Machine-learning estimates for real and hypothetical materials.

| Compound | Symmetry | Theory | Result |
|---|---|---|---|
| BaLaHf2N4 | P2/m | ML-r²SCAN | bulk elastic modulus 164 GPa |
| cubic Ac1 In1 S6 Sr1 Ti1 | F-43m, no. 216 | ML-PBE0 | high-frequency relative permittivity 8.1 |